Estimates, from a fitted model

# ML-estimated Debye temperature [K]; ML-estimated melting point T_m [kelvins]
Cu2.96Ag0.04SbSe4, 237 885
HfAlCu2, 313 1562
SrPt2Bi2, 141 1293
Li5Te3, 248 1261
KNi2Al, 254 1100
CeCo2B2C, 500 1856
BaIrGe3, 270 1453
PtRu2 (P63/mmc), 437 2210
I5Sn2Al, 119 535
Cu2PrO2, 305 1609
Ti4Nb2O, 383 1855
RbFGe2, 217 811
HoCu10.86Ga1.14, 309 1263
Ta2.88Ni0.12P, 323 2411
Ce2Pr2SnSe6S2, 235 1560
ScGa2Co3, 444 1504
Sn1.92Sb0.08Pd, 209 923
Ba8Ga21.43Si24.57, 333 1075
Al2Mo3N, 380 1869
Li2BaCd2Ge2, 248 1043
SmKP, 222 1467
La3Hf2B2N3, 364 2187
TaTiFe, 335 1838
CuNd2Te3.7Se0.3, 202 1478